Surrogate-model predictions

ordered zinc-blende SiGe, interstitial lanthanum diffusion, q = +3 by ML-estimated HSE06 → migration barrier 1.72 eV
rutile germanium oxide, interstitial manganese diffusion, q = +2 by estimated r²SCAN → migration barrier 0.44 eV
wurtzite beryllia, migration of the F_O–V_O pair, q = +1 by ML-predicted r²SCAN → migration barrier 4.65 eV
zinc-blende indium(III) phosphide, migration of the Sr_In–V_In pair, q = -4 by ML-HSE06 → migration barrier 2.05 eV
β-gallia, interstitial manganese diffusion, q = +1 by ML-predicted r²SCAN → migration barrier 0.37 eV
diamond-cubic carbon, interstitial sulfur diffusion, q = +1 by ML-HSE06 → migration barrier 2.18 eV
ZrO2 (P21/c), vanadium migration by the interstitial mechanism, monoclinic, charge +5 by estimated r²SCAN → migration barrier 1.97 eV
monoclinic hafnium dioxide, interstitial yttrium diffusion, q = +1 by estimated r²SCAN → migration barrier 2.35 eV